RbTlCaCl4 [I4mm], Rb_{Ca}
functional: ML-HSE06
remark: further charges may be stable
E(−1/0) - E_VBM: 0.91 eV

YAcSe3 [P21/m], Se_{Ac}
functional: ML-r²SCAN+rVV10 with HSE06 band edges
remark: further charges may be stable
E(−1/0) - E_VBM: 0.69 eV

SrS3 [P-421m], v_{S}
functional: ML-r²SCAN with HSE06 band edges
remark: further charges may be stable
E(−1/0) - E_VBM: 2.35 eV

KTcO4 [I41/a], Mo_{Tc}
functional: ML-HSE06
remark: further charges may be stable
E(−1/0) - E_VBM: 2.36 eV

ordered ZnTe0.8S0.2 [Imm2], Mg_{Zn}
functional: ML-HSE06
remark: further charges may be stable
E(−1/0) - E_VBM: 2.22 eV

NOF3 [Cc], N_{i}
functional: ML-r²SCAN with HSE06 band edges
remark: further charges may be stable
E(−1/0) - E_VBM: 5.33 eV

GeB4O7 [Pmn21], As_{Ge}
functional: ML-r²SCAN with HSE06 band edges
remark: further charges may be stable
E(−1/0) - E_VBM: 4.06 eV

Ca11Al14O32 [C2], Ca_{Al}
functional: ML-HSE06
remark: further charges may be stable
E(−1/0) - E_VBM: 1.35 eV

Mg5Se3S2 [R-3m], S vacancy
functional: ML-r²SCAN+rVV10 with HSE06 band edges
remark: further charges may be stable
E(−1/0) - E_VBM: 3.10 eV

antiperovskite Sr3GeO [Pnma], Li_{Sr}
functional: ML-r²SCAN+rVV10 with HSE06 band edges
remark: further charges may be stable
E(−1/0) - E_VBM: 0.00 eV

Sr3W2O9 [C2/c], H_{i}
functional: ML-HSE06
remark: further charges may be stable
E(−1/0) - E_VBM: 4.14 eV

ordered Ga0.75Al0.25As [P-43m], Se_{As}
functional: ML-r²SCAN with HSE06 band edges
remark: further charges may be stable
E(−1/0) - E_VBM: 1.83 eV

NaBiTi2O2F8 [P1], Ti_{F}
functional: ML-HSE06
remark: further charges may be stable
E(−1/0) - E_VBM: 4.46 eV

YVO4 [I41/a], Mg_{Y}
functional: ML-HSE06
remark: further charges may be stable
E(−1/0) - E_VBM: 0.64 eV

Ge(SeO3)2 [Pa-3], S_{O}
functional: ML-DD-RSH-CAM
remark: further charges may be stable
E(−1/0) - E_VBM: 6.02 eV

Si9Sb4As8 [Ibam], Al_{Si}
functional: ML-HSE06
remark: further charges may be stable
E(−1/0) - E_VBM: 0.08 eV

HgMg2S3 [Fdd2], v_{Hg}
functional: ML-r²SCAN with HSE06 band edges
remark: further charges may be stable
E(−1/0) - E_VBM: 1.25 eV

MgGeO3 [C2/c], Se on Ge's site
functional: ML-HSE06
remark: further charges may be stable
E(−1/0) - E_VBM: 4.19 eV

MgCd2Se2S [Cmc21], N_{S}
functional: ML-HSE06
remark: further charges may be stable
E(−1/0) - E_VBM: 0.53 eV

Ag2CdSnSe2S2 [Fmm2], Fe_{Sn}
functional: ML-r²SCAN+rVV10 with HSE06 band edges
remark: further charges may be stable
E(−1/0) - E_VBM: 0.38 eV

SrAu2S2 [I41/amd], v_{Sr}
functional: ML-r²SCAN+rVV10 with HSE06 band edges
remark: further charges may be stable
E(−1/0) - E_VBM: 0.09 eV

Rb2TeO3 [P-3], v_{O}
functional: ML-DD-RSH-CAM
remark: further charges may be stable
E(−1/0) - E_VBM: 6.02 eV

CrO2Cl2 [P21], N_{O}
functional: ML-HSE06
remark: further charges may be stable
E(−1/0) - E_VBM: 2.15 eV

SiOS [P213], Ir_{Si}
functional: ML-r²SCAN with HSE06 band edges
remark: further charges may be stable
E(−1/0) - E_VBM: 2.60 eV